{"compound": "Hf2MoO6", "space_group": "P21/c", "method": "ML-r2SCAN+rVV10", "formation energy [eV per atom]": -3.22}